ML estimates (not calculations):

ML-r2SCAN + spin-orbit coupling run on NpRh₂Na₂S₆ [C2/m, no. 12] finished: r2SCAN band gap with spin-orbit coupling = 1.11 eV
ML-r2SCAN + spin-orbit coupling run on LiCaI₃ [C2/m, no. 12] finished: r2SCAN band gap with spin-orbit coupling = 3.98 eV